Machine-learning estimates, not calculations

crystal & functional & remark & work of separation [J/m²] \\
\hline
P6/mmm YSi2(11-20) on Cmc21 MoP2(010) & ML-predicted r2SCAN+rVV10 & - & 1.13 \\
Pm-3m YMg(111) on Pm-3n V3Si(110) & ML-predicted r2SCAN+rVV10 & - & 2.98 \\
trigonal Ag2F(10-10)/fcc Al(110) interface & ML-predicted r2SCAN+rVV10 & - & 2.38 \\
Fm-3m Cu(100) on C2221 Y3TaO7(100) & ML-predicted r2SCAN+rVV10 & this method failed a lab check: work of separation & 0.84 \\
cubic Pd13Te3(100)/tetragonal NbP(001) interface & ML-predicted r2SCAN+rVV10 & - & 4.48 \\
cubic LaPb3(110)/δ-Ni2Si(100) interface & ML-predicted r2SCAN+rVV10 & - & 2.42 \\
Fddd TiSi2(001) on I4/mmm Na2HgO2(110) & ML-predicted r2SCAN+rVV10 & this method failed a lab check: work of separation & 1.91 \\
L10 NbIr(100)/cubic PbTiO3(110) interface & ML-predicted r2SCAN+rVV10 & this method failed a lab check: work of separation & 3.32 \\